This document contains no calculations or measurements, only machine-learned estimates of what each named method would give. Some random noise has been added.

For a complex of the Cu_In substitutional defect and the Bi_O substitutional defect at nearest-neighbour separation in bixbyite In2O3, the defect-pair binding energy (all species neutral, positive for attraction) expected from surrogate HSE06 is about 3.03 eV.
Using surrogate HSE06, we find that the pairwise binding energy for the nearest-neighbour configuration of an added Nb atom on top of the layer and one Hf atom in place of a host Mo atom in monolayer MoSe2 (remark: all defects neutral) is 1.94 eV.
Property: work of separation (relaxed separated slabs minus the joined interface, per unit area, with the impurity on its preferred side); system: CuZn(110) bonded to Co2Si-type Ni2Si(210) with 8.1 atoms of Cr per square nanometre in between (remark: not checked against measurements); surrogate r2SCAN value: 2.8 J/m².
The table lists the surrogate HSE06 pair binding energy (energy of the isolated neutral defects minus that of the neutral pair) for GaSb (F-43m) containing an extra S atom between lattice sites and the Cl_Sb substitutional defect as nearest neighbours as 1.9 eV.
With surrogate HSE06, the defect binding energy (pair and separate parts all uncharged, positive means bound) for the Cl_i defect paired with P occupying one O site at nearest-neighbour distance in rutile SnO2 is 2.2 eV.
